Estimates, from a fitted model

Columns: ML-estimated band gap E_g [eV]; ML-estimated thermal conductivity κ [W/(m K)]; ML-estimated formation enthalpy [eV/atom]; ML-estimated melting point T_m [kelvin]; ML-estimated microhardness [GPa]
Co0.6Cu0.4Cr2S4 | 0.75, 2.62, -0.82, 1500, 4.66
K3Gd2Br9 | 4.58, 0.70, -2.12, 890, 0.56
CdH8N4Cl2 | 5.01, 1.49, -0.36, 510, 0.70
Cs2AgBiBr1.2I4.8 | 1.99, 0.284, -1.03, 790, 0.67
CuLi3Se4Sn | 1.48, 1.68, -0.89, 1000, 2.09
Li2Te0.99I0.01 | 3.23, 4.55, -1.20, 1400, 1.39
GaSb0.94As0.06 | 0.66, 15.1, -0.22, 960, 4.41
BaSb0.08S0.92 | 2.84, 2.14, -2.28, 2100, 2.15
NdCdAgTe2Se | 1.24, 0.60, -0.97, 1200, 1.51
Ga3Ag3GeSe8 | 1.87, 0.54, -0.49, 1000, 2.56
Cs2AgAsSe4 | 1.56, 0.450, -0.70, 830, 0.92
GdIO | 4.51, 2.73, -2.96, 1800, 3.09
KAsP2S6 | 2.82, 1.16, -0.56, 710, 1.37
Ni0.95Cu0.05C2N2 | 2.15, 5.7, 0.29, 740, 2.99
MgZn3GeAs3P | 1.28, 2.16, -0.36, 1200, 5.3
NaLiO | 4.94, 6.3, -1.74, 1300, 2.57